# Learned estimates of DFT results for possibly hypothetical materials (not calculations)

ML-r2SCAN+rVV10 with HSE06 band edges run on CdGeAs₂(110) [I4̄2d] with a SnS(100) [Pnma] overlayer finished: VBO (SnS relative to CdGeAs₂) = -0.1 eV
ML-r2SCAN+rVV10 with HSE06 band edges run on 4H SiC(112̄0) with a NaF(100) [Fm3̄m] overlayer finished: VBO (NaF relative to SiC) = -5.8 eV
ML-r2SCAN+rVV10 with HSE06 band edges run on ScAl₃N₄(010) [Cm] [wurtzite (11-20)] with a ScVO₄(100) [I4₁/amd] overlayer finished: VBO (ScVO₄ relative to ScAl₃N₄) = -1.7 eV
ML-r2SCAN+rVV10 with HSE06 band edges run on BN(0001) [P6₃/mmc] with a La₂O₂S(0001) [P3̄m1] overlayer finished: VBO (La₂O₂S relative to BN) = 0.9 eV
ML-r2SCAN+rVV10 with HSE06 band edges run on R-3c CaCO3(0001) on R-3 ZnTiO3(0001) finished: VBO (CaCO₃ relative to ZnTiO₃) = 0.0 eV
ML-r2SCAN+rVV10 with HSE06 band edges run on B(101̄1) [R3̄m] with a SnO(001) [P4/nmm] overlayer, lattice match 2 finished: VBO (SnO relative to B) = 0.1 eV
ML-r2SCAN+rVV10 with HSE06 band edges run on ZnTe(100) [F4̄3m] with a CsBr(110) [Pm3̄m] overlayer, lattice match 2 finished: VBO (CsBr relative to ZnTe) = -2.3 eV
ML-r2SCAN+rVV10 with HSE06 band edges run on Cr₂O₃(011̄2) [R3̄c] with a GeAsSe(001) [Pnna] overlayer, lattice match 2 finished: VBO (GeAsSe relative to Cr₂O₃) = 0.5 eV
ML-r2SCAN+rVV10 with HSE06 band edges run on CaMg₂Sb₂(0001) [P3̄m1] with a Na₂S(111) [Fm3̄m] overlayer finished: VBO (Na₂S relative to CaMg₂Sb₂) = -2.6 eV
ML-r2SCAN+rVV10 with HSE06 band edges run on CuBS₂(103) [I4̄2d] with a Sb₂Te₂Se(0001) [R3̄m] overlayer finished: VBO (Sb₂Te₂Se relative to CuBS₂) = 0.8 eV
ML-r2SCAN+rVV10 with HSE06 band edges run on P-62m CaAgP(10-10) on Pm-3m BaSnO3(100) finished: VBO (CaAgP relative to BaSnO₃) = 3.4 eV
ML-r2SCAN+rVV10 with HSE06 band edges run on HfS₂(0001) [P3̄m1] with a ZnCl₂(010) [Pna2₁] overlayer finished: VBO (ZnCl₂ relative to HfS₂) = -1.8 eV